Machine-learning estimates, not calculations

- β-Si3N4 [P6_3/m, hexagonal], interstitial Ga diffusion, q=+3: ML-predicted r2SCAN migration barrier 0.1 eV
- monoclinic HfO2, defect pair of K at the Hf position and P at the Hf position (KHf–PHf): ML-predicted HSE06 (remark: shallow levels aren't counted) (2-/4-) CTL above the VBM 4.76 eV
- 4H-SiC [P6_3mc, hexagonal], defect pair of Se at the C position and a native C interstitial (Se_C–C_i): surrogate HSE06 (remark: shallow levels aren't counted) (2+/+) CTL above the VBM 1.13 eV
- ZB GaAs, defect pair of F at the As position and Si at the Ga position (FAs–SiGa): estimated HSE06 (remark: shallow levels aren't counted) (-/3-) CTL above the VBM 1.34 eV
- anatase TiO2 [I41/amd], B on Ti's site next to I on O's site: ML-predicted HSE06 pair binding energy for (B_Ti-I_O) (q = 0) formed from B_Ti (q = -1) + I_O (q = +1) (energy cost of separating the pair) 1.4 eV
- zinc-blende ZnS [F-43m, cubic], interstitial La diffusion, q=+3: ML-estimated HSE06 migration barrier 1.33 eV
- wurtzite AlN, defect pair of Zn at the Al position and Zn at the Al position (ZnAl–ZnAl): ML-HSE06 pair binding energy for (Zn_Al-Zn_Al) (q = -1) formed from Zn_Al (q = -1) + Zn_Al (q = 0) (energy cost of separating the pair) 0.26 eV
- 2H-WS2 [P6_3/mmc, hexagonal], defect pair of Sb at the W position and Si at the W position (SbW–SiW): surrogate HSE06 pair binding energy for neutral defects (energy cost of separating the pair) 0.15 eV